Calculated results with some random noise added

At the approximate hybrid DFT (HSE06) level, Ga on Al's site next to Mg on Al's site in α-Al2O3 (R-3c) shows a pair binding energy for (Ga$_{Al}$–Mg$_{Al}$)$^{+}$ from Ga$_{Al}^{0}$ + Mg$_{Al}^{+}$ (energy released on pairing) of 0.29 eV.